Predictions of a model fitted to DFT for possibly hypothetical materials

LaVB4 (P6/mmm) | ML-DFT (r2SCAN) | average sound velocity 5.98 km/s
BiCl2KO4Se (P2_12_12_1) | ML-DFT (r2SCAN) | average sound velocity 1.89 km/s
AlGa4V5 (P4/mmm) | ML-DFT (r2SCAN) | average sound velocity 3.76 km/s
La3Cu2Au4 (C2/m) | ML-DFT (r2SCAN) | average sound velocity 1.38 km/s
GeS4Sn3 (R3) | ML-DFT (r2SCAN) | average sound velocity 1.91 km/s
Nb6Sn6Tb (P6/mmm) | ML-DFT (r2SCAN) | average sound velocity 3.43 km/s
CGeSc2 (P6_3/mmc) | ML-DFT (r2SCAN) | average sound velocity 4.66 km/s
O64SbV15Zn24 (Cm) | ML-DFT (r2SCAN) | average sound velocity 3.23 km/s
ScSeTe2 (P2_1/m) | ML-r2SCAN+rVV10 | average sound velocity 2.02 km/s
Mg5Hf3 (Pmmm) | ML-DFT (r2SCAN) | average sound velocity 2.52 km/s
AgNZr2 (P4/mmm) | ML-DFT (r2SCAN) | average sound velocity 3.18 km/s
Au3Sc2Zr (P2/m) | ML-DFT (r2SCAN) | average sound velocity 1.90 km/s
Sn4B2Mo6W3 (P3) | ML-DFT (r2SCAN) | average sound velocity 2.82 km/s
B2Ca2Fe5Pt14 (P3m1) | ML-DFT (r2SCAN) | average sound velocity 2.18 km/s
NbTa8W2 (C2/m) | ML-DFT (r2SCAN) | average sound velocity 2.30 km/s
Co4Mg3Pt (I4/mmm) | ML-DFT (r2SCAN) | average sound velocity 3.16 km/s
TiAgZn2 (P4/mmm) | ML-DFT (r2SCAN) | average sound velocity 2.84 km/s
O6TiZr2 (P-31m) | ML-r2SCAN+U | average sound velocity 5.06 km/s
FLa2NTe (I-4m2) | ML-DFT (r2SCAN) | average sound velocity 2.49 km/s
AlAuO6W (P2_1/m) | ML-DFT (r2SCAN) | average sound velocity 2.83 km/s
SbSeY (P4/nmm) | ML-DFT (r2SCAN) | average sound velocity 2.88 km/s
AlC3Se6Ta6 (P2_1) | ML-DFT (r2SCAN) | average sound velocity 2.92 km/s
Ag8GeP3Te4 (R-3m) | ML-r2SCAN+rVV10 | average sound velocity 1.71 km/s
C4H6MgN6Na2O4 (P2/c) | ML-r2SCAN+rVV10 | average sound velocity 3.14 km/s
Nb2O9Sr3V (P-3m1) | ML-r2SCAN+U | average sound velocity 4.62 km/s
Co2GaZr (Amm2) | ML-DFT (r2SCAN) | average sound velocity 3.19 km/s
Ga6Hf3N14Sr8V6 (P31m) | ML-DFT (r2SCAN) | average sound velocity 3.58 km/s
V7Se10 (C2/m) | ML-DFT (r2SCAN) | average sound velocity 3.10 km/s
La4BiSi3 (Pmm2) | ML-DFT (r2SCAN) | average sound velocity 2.72 km/s
LaYSn6 (R3m) | ML-DFT (r2SCAN) | average sound velocity 2.16 km/s
Hf3P2 (R-3c) | ML-DFT (r2SCAN) | average sound velocity 3.03 km/s
Br2FeH10Mn12O4 (C2/c) | ML-r2SCAN+rVV10 | average sound velocity 2.52 km/s